At the ML-r²SCAN level, a neutral vanadium vacancy defect in V12Mn in Im-3, No. 204 (V-rich) shows a defect formation enthalpy ΔH_f of 2.62 eV.